At the ML-r2SCAN+rVV10 with HSE06 band edges level, the ML h-BN/NbS2 interface (remark: this method failed a lab check) shows an n-type Schottky barrier of 3.93 eV.

According to ML-r2SCAN+rVV10 with HSE06 band edges, the ML SnO/CoSi2(111) interface (remark: this method failed a lab check) has an n-type Schottky barrier of 1.58 eV.

According to ML-r2SCAN+rVV10 with HSE06 band edges, the ML PbI2/RhTe2 interface (remark: this method failed a lab check) has an n-type Schottky barrier of 0.78 eV.

At the ML-r2SCAN+rVV10 with HSE06 band edges level, the ML MoTe2/Nb(100) interface (remark: this method failed a lab check) shows an n-type Schottky barrier of 0.66 eV.

At the ML-r2SCAN+rVV10 with HSE06 band edges level, the ML GaS/Cu(111) interface (remark: this method failed a lab check) shows an n-type Schottky barrier of 0.55 eV.

At the ML-r2SCAN+rVV10 with HSE06 band edges level, the ML ZrNCl/Cu3Au(111) interface (remark: this method failed a lab check) shows an n-type Schottky barrier of 0.23 eV.

According to ML-r2SCAN+rVV10 with HSE06 band edges, the ML WSSe (Se side down)/Ir(111) interface (remark: this method failed a lab check) has an n-type Schottky barrier of 1.15 eV.

At the ML-r2SCAN+rVV10 with HSE06 band edges level, the ML WSSe (Se side down)/PdTe2 interface (remark: this method failed a lab check) shows an n-type Schottky barrier of 1.37 eV.